formula & theory & remark & density [g/cm³] \\
\hline
amorphous In27.8Zn6.3Nb5.1O60.8 & ML-r2SCAN+rVV10 & a learned potential made the glass & 6.46 \\
amorphous MoCuZr (atomic ratio Mo:Cu:Zr = 63:22:15) & ML-r²SCAN & a learned potential made the glass & 9.08 \\
amorphous Al–Hf–O–N (21.5 at.% Al, 16.9 at.% Hf, 52.3 at.% O and 9.2 at.% N) & ML-r2SCAN+rVV10 & a learned potential made the glass & 6.54 \\
amorphous W–Sc–O–N (18.6 at.% W, 15.9 at.% Sc, 37.4 at.% O and 28.2 at.% N) & ML-r2SCAN+rVV10 & a learned potential made the glass & 6.36 \\
amorphous As32Ga12Te30Se26 & ML-r2SCAN+rVV10 & a learned potential made the glass & 5.02 \\
amorphous FeTiBP (atomic ratio Fe:Ti:B:P = 77:4:8:11) & ML-r²SCAN & a learned potential made the glass & 7.08 \\
amorphous Zn43.3Ga5.4O51.3 & ML-r2SCAN+rVV10 & a learned potential made the glass & 5.45 \\
amorphous FeSiB (atomic ratio Fe:Si:B = 46:15:39) & ML-r²SCAN & a learned potential made the glass & 6.19 \\
amorphous In61Al19Sn13Zn7 oxide & ML-r2SCAN+rVV10 & a learned potential made the glass & 6.20 \\
amorphous Zr10.5Ta10.2La6.8In6.4O66.2 & ML-r2SCAN+rVV10 & a learned potential made the glass & 6.77 \\
amorphous silicon phosphorus calcium oxide (P/(Si+P+Ca) = 0.12, Ca/(Si+P+Ca) = 0.06) & ML-r2SCAN+rVV10 & a learned potential made the glass & 2.30 \\
amorphous NiSiB (atomic ratio Ni:Si:B = 75:14:11) & ML-r²SCAN & a learned potential made the glass & 8.03 \\
amorphous Al13.5Ta13.2Y8O65.3 & ML-r2SCAN+rVV10 & a learned potential made the glass & 5.96 \\
amorphous Zn27Hf9.8W4.1O59 & ML-r2SCAN+rVV10 & a learned potential made the glass & 6.97 \\
amorphous Hf10.9Ta9.5La7.5B6.1O66 & ML-r2SCAN+rVV10 & a learned potential made the glass & 7.25 \\
amorphous CaTi (atomic ratio Ca:Ti = 63:37) & ML-r²SCAN & a learned potential made the glass & 2.18 \\
amorphous FeSiBTe (atomic ratio Fe:Si:B:Te = 71:19:5:5) & ML-r²SCAN & a learned potential made the glass & 6.92 \\
amorphous K82As18 oxide & ML-r2SCAN+rVV10 & a learned potential made the glass & 3.42 \\
amorphous Si–La–O–N (31.4 at.% Si, 8.9 at.% La, 26.9 at.% O and 32.8 at.% N) & ML-r2SCAN+rVV10 & a learned potential made the glass & 3.83 \\
amorphous GaSiTe (atomic ratio Ga:Si:Te = 16:25:59) & ML-r2SCAN+rVV10 & a learned potential made the glass & 4.58 \\
amorphous Sb11Ga10Se79 & ML-r2SCAN+rVV10 & a learned potential made the glass & 4.64 \\
amorphous Sn47Ga32Zn21 oxide & ML-r2SCAN+rVV10 & a learned potential made the glass & 6.09 \\
amorphous Nb81Ta11Ti8 oxide & ML-r2SCAN+rVV10 & a learned potential made the glass & 4.48 \\
amorphous FeHfMgB (atomic ratio Fe:Hf:Mg:B = 56:12:6:26) & ML-r²SCAN & a learned potential made the glass & 8.14 \\